Machine-learning estimates

With ML-r²SCAN+rVV10, we obtain for a-(SiO₂)₀.₇₅(TeO₂)₀.₂₅ (remark: a learned potential made the glass) a Young's modulus of 57 GPa.
Calculations on amorphous Sn17Se83 with ML-r²SCAN+rVV10 (remark: a learned potential made the glass) yield a Young's modulus of 15 GPa.
Calculations on a-Hf₀.₈₉La₀.₁₁O₁.₆₄₁N₀.₂₀₃ with ML-r²SCAN+rVV10 (remark: a learned potential made the glass) yield a Young's modulus of 142 GPa.
With ML-r²SCAN+rVV10, we obtain for a-Al₄₉Te₃₂Se₁₉ (remark: a learned potential made the glass) a Young's modulus of 39 GPa.
With ML-r²SCAN+rVV10, we obtain for a-C₈₆H₁₄ (at.%, 2.772 g/cc) (remark: a learned potential made the glass) a Young's modulus of 540 GPa.
With ML-r²SCAN+rVV10, we obtain for amorphous Bi67Nb16Hf9Pb8 oxide (remark: a learned potential made the glass) a Young's modulus of 49 GPa.
Calculations on a-Si₀.₅₃Ca₀.₃Al₀.₁₇O₁.₁₁₅N₀.₃₃₃ with ML-r²SCAN+rVV10 (remark: a learned potential made the glass) yield a Young's modulus of 100 GPa.
With ML-r²SCAN+rVV10, we obtain for amorphous Zn59Si22W19 oxide (remark: a learned potential made the glass) a Young's modulus of 66 GPa.